Properties predicted by machine learning for possibly hypothetical materials (not calculations):

Calculations on P43212 ZnP2(001) covered by Cmcm LaRh(010) with ML-r²SCAN+rVV10 with HSE06 band edges (remark: this method failed a lab check) yield an electron barrier of 0.72 eV.
With ML-r²SCAN+rVV10, we obtain for Ta-terminated Ta2B(001) with a Zn(0001) overlayer (remark: this method failed a lab check) a work of separation of 3.36 J/m².
Calculations on triclinic Sb8H15NO2 (P-1) with ML-r²SCAN+rVV10 yield an electron effective mass of 0.66 m_e.
With ML-DFT (r2SCAN), we obtain for the interface between SiZr and amorphous HfSiO4 (remark: a learned potential made the glass; this method failed a lab check) an effective work function of 3.93 eV.